A fitted model's guesses for known or invented materials

Task: estimate the ML-r2SCAN+rVV10 result for Pd2Si(10-10)/Ca3GeO(121).
Answer: shortest interatomic distance across the interface 2.44 Å

Task: estimate the ML-r2SCAN+rVV10 shifted to the HSE06 gap result for Ag5AlS4 [P2_1].
Answer: long-wavelength Δn 0.061

Q: What does ML-DFT-r2SCAN give for PuOs2Ge2 [I4/mmm]?
A: The resistivity–mean free path product along the best axis is 13.1 ×10⁻¹⁶ Ω m².

Task: estimate the ML-DFT-HSE06 result for Cs3RbTe2 [Pnma].
Answer: predicted E_gap with SO coupling 2.43 eV

Task: estimate the ML-r2SCAN+rVV10 result for Y(0001) deposited on orthorhombic perovskite-structured LaInO3(001) (remark: this method failed a lab check).
Answer: equilibrium wetting angle θeq 3 degrees

Q: What does ML-DFT-r2SCAN give for Ti2MoCo [Fm-3m]?
A: The formation enthalpy with spin-orbit coupling is -0.19 eV atom⁻¹.

Q: What does ML-r2SCAN+rVV10 with HSE06 band edges give for SmRh(110) deposited on Cu2HgGeS4(001) (remark: this method failed a lab check; 4f levels left out)?
A: The hole injection barrier is 0.68 eV.

Q: What does ML-DFT-r2SCAN give for YIn2Au2Ga2 [R-3m]?
A: The reflectance at the dip is 57.4 %.

Q: What does ML-DFT-r2SCAN give for Rb6Na3Np3Co2O16 [Cm]?
A: The electron DOS effective mass is 14.3 m_e.

Q: What does ML-DFT-r2SCAN give for V2Fe7GeB2 [P4mm]?
A: The Poisson's ratio (μ) is 0.278.

Task: estimate the ML-DFT-r2SCAN result for Sr3Ga3SbZr2O14 [P321].
Answer: r2SCAN Eg w/o SOC 4.39 eV

Task: estimate the ML-r2SCAN+rVV10 result for PtTeSe4 [C2/m].
Answer: lowest plasma frequency ωp 0.58 eV

Task: estimate the ML-DFT-r2SCAN result for Li2AcScTe4 [P1].
Answer: r2SCAN Eg w/o SOC 1.24 eV

Q: What does ML-r2SCAN+rVV10 give for Sb10F6Cl6N2Zn [P-4b2]?
A: The phonon free energy Fph(1000 K) is -414 meV/atom.

Task: estimate the ML-DFT-r2SCAN result for YNiAl2 [P4_2/mnm].
Answer: transport spin polarization 15 %

Q: What does ML-DFT-r2SCAN give for La15Ga12CuSnAu4 [F-43m]?
A: The ε2 at 3 eV excluding the intraband (Drude) term is 10.7.